Surrogate-model predictions

surrogate r2SCAN+rVV10 run on orthorhombic ScGe (001) with a cubic ScSb (100) overlayer finished: work of separation = 1.2 J/m²